Values estimated by a neural network for real and hypothetical materials (not simulated directly)

formula & space group & method & result \\
\hline
V$_{3}$ScSr$_{4}$O$_{12}$ & I4/mmm & ML-r²SCAN+U+rVV10 & shear modulus 109 GPa \\
SnZn$_{2}$ON$_{2}$ & Pc & ML-HSE06 & predicted electronic band gap 1.50 eV \\